Q: What does ML-r2SCAN with HSE06's shift give for melt-quenched amorphous Si0.55Zn0.45O0.59N0.64 (remark: a learned potential made the glass; this method failed a lab check)?
A: The estimated optical gap E_opt from Tauc extrapolation is 3.63 eV.